Properties predicted by machine learning for materials that may not exist (not simulated directly).

Mn₂Pd (Cmmm)
functional: ML-r²SCAN
Drude plasma energy (maximum over directions): 4.07 eV